formula & method & Gibbs free energy of grain boundary segregation [eV] \\
\hline
Ta(Li) alloy at 500 K & ML-r2SCAN meta-GGA & -0.89 \\